Estimated by a model fitted to DFT

When Ag(001) on Mo2C(101) (ζ-Fe2N structure) is calculated with ML-estimated r2SCAN+rVV10 (remark: this method has passed no lab check, and failed one on pairs that react), the work of separation W_sep is 2.5 J/m². We ran ML-estimated r2SCAN+rVV10 on Ag(111) deposited on bismite-structured Bi2O3(010) (remark: this method failed a lab check: a work of adhesion's change between two substrates) and found that its work of separation W_sep is 0.6 J/m². We ran ML-estimated r2SCAN+rVV10 on cubic ScN(100) covered by hexagonal AuSn(10-11) (remark: this method failed a lab check: work of separation) and found that its work of separation W_sep is 1.1 J/m². When cubic LaRh2(111) covered by hexagonal LaCu2(0001) is calculated with ML-estimated r2SCAN+rVV10, the work of separation W_sep is 2.8 J/m². We ran ML-estimated r2SCAN+rVV10 on orthorhombic NiSi(001) covered by tetragonal TaP(001) and found that its work of separation W_sep is 4.4 J/m². When cubic SrMg(100) covered by orthorhombic CaTi2O4(010) is calculated with ML-estimated r2SCAN+rVV10, the work of separation W_sep is 1.8 J/m². We ran ML-estimated r2SCAN+rVV10 on cubic Lu2O3(110) covered by cubic RbI(110) and found that its work of separation W_sep is 0.5 J/m². When cubic MgSe2(100) covered by cubic ThP(100) is calculated with ML-estimated r2SCAN+rVV10 (remark: this method failed a lab check: work of separation), the work of separation W_sep is 1.1 J/m².